Properties predicted by machine learning for possibly hypothetical materials

According to ML-G0W0 with spin-orbit coupling, PbIn7O9F7 [P2] has a predicted bandgap energy of 2.76 eV.